{"compound": "Sr₃IrRh₃O₁₁", "space_group": "Pnma", "method": "ML-r2SCAN", "plasma frequency [eV]": 1.1}
{"compound": "GeHSOF₅", "space_group": "P1̄", "method": "ML-r2SCAN+D4", "formation energy [eV/atom]": -2.0}
{"compound": "Rb₂GeTe₅", "space_group": "I4/mcm", "method": "ML-HSE06", "estimated band gap [eV]": 0.9}
{"compound": "BaSn₂O₃", "space_group": "C2/c", "system": "substitutional potassium impurity at the barium site (K_Ba), in the growth environment that most promotes this defect", "method": "ML-r2SCAN with HSE06 band edges", "remark": "further charges may be stable", "formation energy with Fermi level in mid gap [eV]": -0.1}
{"compound": "BaMoO₃(100)/BaAl₄O₇(110) (C2/c)", "method": "ML-r2SCAN+rVV10 with HSE06 band edges", "remark": "this method failed a lab check", "electron barrier [eV]": 1.7}
{"compound": "β-AlIn₀.₂₅Ga₀.₇₅O₃/β-Al₀.₅In₀.₂₅Ga₁.₂₅O₃ heterojunction, coherently strained to (010)-oriented β-Al₁.₅In₀.₅O₃", "method": "an ML model of a dielectric-dependent hybrid + spin-orbit coupling", "remark": "this method failed a lab check", "electron barrier from the first layer into the second [eV]": -0.4}
{"compound": "Tl₄Sr₃O₉", "space_group": "Cm", "method": "ML-r2SCAN0", "remark": "without LO-TO splitting", "highest zone-center phonon [cm-1]": 595}
{"compound": "VCu₂AsO₆", "space_group": "I422", "method": "ML-r2SCAN+U", "estimated band gap [eV]": 0.7}